ML estimates for materials that may not exist (not first-principles results).

## CaPd$_{10}$Ga$_{2}$ in Fmmm, #69
ML-DFT-r2SCAN results
Drude plasma frequency: 3.8 eV

## Pt6AgSb in Fm-3m
ML-DFT-r2SCAN results
Drude plasma frequency: 3.8 eV